Rough figures, taken from calculations and perturbed at random

[approximate DFT-HSE06] monoclinic ZrO2 [P21/c], vacancy of O next to interstitial H (remark: the atom fills the vacancy): E(+1/+3) - E_VBM = 2.31 eV
[approximate DFT-HSE06] monoclinic hafnium oxide, N-on-O substitution complexed with a Si-on-Hf substitution (NO–SiHf) (remark: N_O–Si_Hf(+4) has rearranged away from the named sites): E(+3/+4) - E_VBM = 1.08 eV
[approximate DFT-HSE06] rutile tin dioxide [P4₂/mnm, no. 136], Ca-on-Sn substitution (CaSn): E(0/+1) - E_VBM = 0.15 eV
[approximate DFT-HSE06] β-silicon nitride [P6₃/m, no. 176], C-on-Si substitution complexed with a Hf-on-Si substitution (CSi–HfSi): E(0/+1) - E_VBM = 0.78 eV
[approximate DFT-HSE06] HZO (HfZrO₄) [Pc, no. 7], F-on-O substitution complexed with a Sc-on-Hf substitution (FO–ScHf), chemically ordered alloy: E(-1/0) - E_VBM = 5.6 eV